Estimated by a model fitted to DFT

Calculations on orthorhombic CuTe(001) with a TaN(101̄0) (P6̄m2) overlayer with ML-r2SCAN+rVV10 yield a work of separation of 0.37 J/m².

Calculations on cubic ZnAl₂O₄(110) with a tetragonal BaMoO₄(001) overlayer with ML-r2SCAN+rVV10 yield a work of separation of 0.92 J/m².

With ML-r2SCAN+rVV10, we obtain for trigonal Ti₃O(101̄0) with a body-centered cubic W(100) overlayer a work of separation of 4.67 J/m².

Calculations on P63/mmc PtSb(10-10) on Fddd Ag2SO4(011) with ML-r2SCAN+rVV10 (remark: this method failed a lab check: work of separation) yield a work of separation of 0.97 J/m².

With ML-r2SCAN+rVV10, we obtain for monoclinic CuAl(112̄) with a hexagonal Ru(101̄0) overlayer a work of separation of 4.23 J/m².

Calculations on body-centered cubic Li(110) with an A15 Cr₃Si(110) overlayer with ML-r2SCAN+rVV10 yield a work of separation of 2.35 J/m².

With ML-r2SCAN+rVV10, we obtain for the interface between Pt(111) and TaN-ended ε-TaN-type TaN(0001) (remark: this method has passed no lab check, and failed one on pairs that react) a work of separation of 2.58 J/m².

With ML-r2SCAN+rVV10, we obtain for P6/mmm NdGa2(10-11) on P63/mmc Sr(0001) a work of separation of 1.52 J/m².

Calculations on tetragonal CaMoO₄(101) with a cubic Ca(111) overlayer with ML-r2SCAN+rVV10 (remark: this method failed a lab check: work of separation) yield a work of separation of 1.4 J/m².

With ML-r2SCAN+rVV10, we obtain for tetragonal Ta₃B₂(100) with an α-Co₂Si(100) overlayer a work of separation of 6.17 J/m².

With ML-r2SCAN+rVV10, we obtain for Pm-3m NbIr3(100) on P6/mmm TaB2(10-12) a work of separation of 5.18 J/m².

Calculations on Pm-3n V3Sn(100) on P42/mnm TaO2(100) with ML-r2SCAN+rVV10 yield a work of separation of 2.62 J/m².